Output of a DFT surrogate for real and hypothetical materials (not calculations).

La3AcAl4O12 (Pm) / ML-r2SCAN / electron polaron binding: 195 meV
Ba7Hf8S23 (Pc) / ML-r²SCAN+rVV10 / magnetic moment: 0.000 μB per atom